# Neural-network predictions for materials that may not exist (not calculations)

When Sn on Cr's site in Na2Cr2SnS6 (space group C2/m) is calculated with ML-r²SCAN with HSE06 band edges (remark: further charges may be stable), the acceptor ionization energy (0/-) is 1.94 eV.

We ran ML-r²SCAN on the (310) surface of Cu5RuO4 (space group C2/c) and found that its work function φ is 5.10 eV.

We ran ML-r²SCAN on the (001) monoclinic Ba₄SnN₄ surface (space group P2₁/c) and found that its ionization potential is 1.69 eV.

When CsNaSiF6 (space group P312) is calculated with ML-r²SCAN, the ΔHf is -3.39 eV atom⁻¹.